Surrogate-model predictions

formula; functional; remark; interface separation energy [J/m2]
Pm-3m TiIr3(111) on C2/m TaSb2(10-1); estimated r2SCAN+rVV10; -; 2.53
HfMo₂(100) on Mn₃Ga(001); estimated r2SCAN+rVV10; -; 4.14
I4/mmm TiAl3(101) on I4/mcm Ta5Ge3(110); estimated r2SCAN+rVV10; -; 4.28
Ru(0001) on GaP(100); estimated r2SCAN+rVV10; this method failed a lab check: work of separation; 3.54